Values estimated by a neural network for real and hypothetical materials (not calculations):

According to ML-DFT (r2SCAN), SrIr₂Zn₉ (space group I4₁/amd) has a plasma frequency of 3.3 eV.